## Cu(111) on YF3(111) (β-YF3 structure)
ML-r2SCAN+rVV10 results
remark: this method failed a lab check
reversible work per unit area to separate the interface into two free surfaces: 0.54 J m-2

## Ba8IrPt2Ag (#10)
ML-r²SCAN results
bulk modulus: 17.5 GPa

## K2NaPdF6 (#139), (101) surface plane
ML-r2SCAN+U results
surface energy per unit area: 0.41 J m-2

## Pd(111)/YVO4(110)
ML-r2SCAN+rVV10 with HSE06 band edges results
φBn: 0.76 eV